Machine-learning estimates, not calculations

compound  symmetry  case  functional  remark  result
4H-SiC  -  Te at a site normally held by Si immediately neighbouring the O_C substitutional defect  ML-predicted HSE06  shallow levels aren't counted  energy of the +1/0 transition above the valence band top 2.41 eV
tetragonal ZrO2  -  interstitially diffusing Ge in charge state 0  estimated r2SCAN  -  long-range migration barrier 1.27 eV
wurtzite AlN  P63mc  Li substituting for Al directly beside one Mn atom in place of a host Al atom  ML-HSE06  shallow levels aren't counted  E(-2/-3) − E_VBM 3.7 eV
α-quartz SiO2  -  first-neighbour pair formed by Br occupying one O site and Ge substituting for Si  ML-predicted HSE06  -  binding energy (positive if they attract) (Br_O(+1) + Ge_Si(0) → Br_O–Ge_Si(+1)) 0.35 eV
zinc-blende GaP  -  Y in interstitial configuration in the +1 charge state  ML-estimated r2SCAN  -  hopping barrier for long-range diffusion 1.42 eV
zinc-blende ZnTe  -  diffusing Cr interstitials carrying total charge +3  ML-r2SCAN  -  migration energy 0.93 eV
sapphire (Al2O3)  -  nearest-neighbour pair of Se substituting for O and interstitial Cl  surrogate HSE06  -  binding energy (positive if they attract) (Se_O(+1) + Cl_i(+1) → Se_O–Cl_i(+2)) 0.48 eV
ZnSe  F-43m  migration of interstitial Ni, zinc-blende, charge +2  ML-r2SCAN  -  migration barrier 0.52 eV
Si  Fd-3m  Sb on the Si site paired with a Si vacancy [-2], diamond-cubic  ML-r2SCAN  -  kinetic barrier to long-range diffusion 1.32 eV
β-Ga2O3  -  aluminum replacing a gallium atom next to a Mo_Ga substitution  ML-estimated HSE06  shallow levels aren't counted  ε(+1/0) above the valence band maximum 3.13 eV
h-BN  P63/mmc  Ag atom occupying a B site next to a vacant B site  estimated HSE06  shallow levels aren't counted  transition level above valence band (-1/-2) 3.28 eV
rhombohedral LiTaO3  -  Ni on interstitial sites with charge +3  ML-estimated r2SCAN  -  rate-limiting migration barrier 1.78 eV
wurtzite GaN  P63mc  Be_Ga-Ga_N complex  ML-HSE06  shallow levels aren't counted  transition level above valence band (+4/+3) 0.02 eV
zinc-blende GaAs  -  nearest-neighbour pair of a single Sn atom replacing Ga and a single Ti atom replacing Ga  estimated HSE06  shallow levels aren't counted  transition level above valence band (+2/+1) 0.41 eV
wurtzite BeO  -  nearest-neighbour configuration of one F atom in place of a host O atom and the Br_O substitutional defect  ML-HSE06  -  fixed-charge binding energy for Br_O(+1) + F_O(-1) → Br_O–F_O(0) 1.85 eV
InGaZnO4  -  +1 state of interstitial W atoms, ordered crystalline  ML-estimated HSE06  -  migration barrier 1.08 eV
C-type Sc2O3  -  Ni at a site normally held by Sc directly beside the C-on-O substitution  ML-predicted HSE06  -  neutral complex dissociation energy 3.54 eV
rutile GeO2  P42/mnm  Si on O's site next to interstitial Cu  estimated HSE06  shallow levels aren't counted  +7/+5 level, VBM-referenced 0.55 eV
tetragonal SrTiO3  -  hafnium in place of one strontium atom next to zinc on the strontium site  estimated HSE06  shallow levels aren't counted  +2/-1 charge-state transition energy above the VBM 3.29 eV
hexagonal La2O3  -  F at a site normally held by O immediately neighbouring a single C atom replacing La  ML-estimated HSE06  shallow levels aren't counted  location of ε(+3/+2) above the valence band edge 0.53 eV
HfSiO4  -  Nb interstitial [+5], zircon-type  ML-estimated r2SCAN  -  hopping barrier for long-range diffusion 1.24 eV
MgO  Fm-3m  +1 state of diffusing Fe interstitials, rock-salt  ML-r2SCAN  -  rate-limiting migration barrier 0.22 eV
monoclinic HfO2  P21/c  B on Hf's site next to interstitial Hf  surrogate HSE06  -  binding energy (positive if they attract) (B_Hf(-1) + Hf_i(0) → B_Hf–Hf_i(-1)) 3.16 eV
anatase TiO2  -  nearest-neighbour configuration of S on the O sublattice and the Ta-on-Ti substitution  ML-HSE06  shallow levels aren't counted  charge transition level (+7/+5) below the conduction band minimum 1.97 eV